Machine-learning estimates, not calculations

We ran ML-predicted HSE06 on a Lu_Hf substitution next to a Ni atom at an interstitial site in monoclinic HfO2 (remark: shallow levels aren't counted) and found that its 0/-1 level relative to the VBM is 3.55 eV.

When Sn on C's site next to a vacancy of C in 4H-SiC [P63mc] is calculated with ML-predicted HSE06 (remark: shallow levels aren't counted), the transition level for +2/0 relative to the VBM is 1.54 eV.

We ran surrogate HSE06 on the Li_Al-Zn_Al complex in θ-Al2O3 and found that its binding energy with pair and constituents neutral is 0.52 eV.